Machine-learning estimates, not calculations

Compound & Functional & Remark & Result \\
\hline
rock salt-type MgO(001)/Pt(111) interface & surrogate r²SCAN+rVV10 & this method failed a lab check: a work of adhesion's change between two substrates & work of separation (WoS) 1.07 J/m^2 \\
Fm-3m CoSi2(110) on I4/mmm NbPd3(101) & surrogate r²SCAN+rVV10 & - & work of interfacial separation 3.84 J/m^2 \\
monoclinic tungsten trioxide-type WO3(001)/Al3Sc(111) interface & surrogate r²SCAN+rVV10 & this method failed a lab check: a work of adhesion's change between two substrates & work of separation (WoS) 2.09 J/m^2 \\
P63/mmc Ta3AlC2(0001) on P63/mmc K3Bi(0001) & surrogate r²SCAN+rVV10 & this method failed a lab check: work of separation & work of interfacial separation 0.89 J/m^2 \\
P63/mmc PtSn(10-10) on Pnma Ir2Si(001) & surrogate r²SCAN+rVV10 & - & work of interfacial separation 2.86 J/m^2 \\
Pd-terminated delafossite-type PdCoO2(0001)/TiN(001) interface & surrogate r²SCAN+rVV10 & this method has passed no lab check, and failed one on pairs that react & work of separation (WoS) 3.11 J/m^2 \\
I4/mcm KN3(100) on P-3m1 CaO2H2(0001) & surrogate r²SCAN+rVV10 & - & work of interfacial separation 0.35 J/m^2 \\
Ti-terminated tetragonal perovskite-type PbTiO3(100)/Pd(001) interface & surrogate r²SCAN+rVV10 & this method failed a lab check: a work of adhesion's change between two substrates & work of separation (WoS) 1.4 J/m^2 \\
B-type pentoxide-type Ta2O5(110)/Sr(111) interface & surrogate r²SCAN+rVV10 & this method failed a lab check: a work of adhesion's change between two substrates & work of separation (WoS) 1.86 J/m^2 \\
film of body-centered cubic Li(100) on cubic Y2Ti2O7(100) & surrogate r²SCAN+rVV10 & this method failed a lab check: work of separation & work of interfacial separation 1.66 J/m^2 \\
Fm-3m HfB12(111) on I4/mcm Ta2Si(112) & surrogate r²SCAN+rVV10 & - & work of interfacial separation 5.58 J/m^2 \\
film of tetragonal CuGaSe2(110) on cubic K2Se(110) & surrogate r²SCAN+rVV10 & - & work of interfacial separation 0.65 J/m^2 \\
Ti(0001) on MoSi2(101) (molybdenum disilicide structure) & surrogate r²SCAN+rVV10 & this method has passed no lab check, and failed one on pairs that react & work of separation (WoS) 4.53 J/m^2 \\
film of L12 ThRh3(111) on cubic LaPd3(100) & surrogate r²SCAN+rVV10 & - & work of interfacial separation 3.27 J/m^2 \\
film of sulvanite-type Cu3VSe4(100) on tetragonal WO3(001) & surrogate r²SCAN+rVV10 & - & work of interfacial separation 0.44 J/m^2 \\
Fd-3m LaRh2(110) on F-43m ScPtSb(110) & surrogate r²SCAN+rVV10 & this method failed a lab check: work of separation & work of interfacial separation 2.47 J/m^2 \\
film of TiSi2(111) (Fddd) on orthorhombic Pd2B(101) & surrogate r²SCAN+rVV10 & - & work of interfacial separation 2.67 J/m^2 \\
film of orthorhombic Hf3AlN(001) on monoclinic MgGeO3(11-1) & surrogate r²SCAN+rVV10 & this method failed a lab check: work of separation & work of interfacial separation 2.29 J/m^2 \\
Fd-3m C(110) on P63mc GaN(11-20) & surrogate r²SCAN+rVV10 & - & work of interfacial separation 2.44 J/m^2 \\
film of β-Co(100) on CsCl-type ErMg(110) & surrogate r²SCAN+rVV10 & - & work of interfacial separation 3.29 J/m^2 \\
P6/mmm BaAg5(11-21) on Fm-3m Cu(111) & surrogate r²SCAN+rVV10 & - & work of interfacial separation 2.14 J/m^2 \\
film of hexagonal Be(0001) on SiC(111)B (F-43m) & surrogate r²SCAN+rVV10 & this method failed a lab check: work of separation & work of interfacial separation 3.09 J/m^2 \\
film of rhombohedral Bi(0001) on orthorhombic AgCuS(001) & surrogate r²SCAN+rVV10 & this method failed a lab check: work of separation & work of interfacial separation 0.6 J/m^2 \\
film of cubic RuAl(100) on orthorhombic MoGe2(001) & surrogate r²SCAN+rVV10 & - & work of interfacial separation 5.5 J/m^2 \\
film of tetragonal TiGa3(001) on orthorhombic ZnSb(100) & surrogate r²SCAN+rVV10 & this method failed a lab check: work of separation & work of interfacial separation 1.46 J/m^2 \\
film of tetragonal TiAl3(001) on Mn5Si3-type Ti5Si3(10-10) & surrogate r²SCAN+rVV10 & - & work of interfacial separation 3.7 J/m^2 \\
film of tetragonal BaNb7O9(001) on cubic TiC(100) & surrogate r²SCAN+rVV10 & - & work of interfacial separation 2.62 J/m^2 \\
Immm Ti3B4(001) on I4/mcm TiSb2(110) & surrogate r²SCAN+rVV10 & - & work of interfacial separation 2.46 J/m^2 \\
M′-fergusonite-type YTaO4(−111)/Ca(001) interface & surrogate r²SCAN+rVV10 & this method failed a lab check: a work of adhesion's change between two substrates & work of separation (WoS) 1.13 J/m^2 \\
film of cubic ScPt(110) on tetragonal PdHg(111) & surrogate r²SCAN+rVV10 & - & work of interfacial separation 2.7 J/m^2 \\
film of cubic ScPd3(110) on cubic HgF2(100) & surrogate r²SCAN+rVV10 & this method failed a lab check: work of separation & work of interfacial separation 3.97 J/m^2 \\
CrB-type VB(111)/Cr(110) interface & surrogate r²SCAN+rVV10 & this method has passed no lab check, and failed one on pairs that react & work of separation (WoS) 4.77 J/m^2 \\